Machine-learning estimates, not calculations

* cubic Rb2TeCl6 (110)/tetragonal CuBSe2 (110): surrogate r²SCAN+rVV10 work of separation 0.31 J/m²